Estimated by a model fitted to DFT

wurtzite GaN (space group P63mc), Sc on Ga's site next to Sr on Ga's site | ML-DFT-HSE06 | association energy for neutral defects (energy cost of separating the pair) 0.06 eV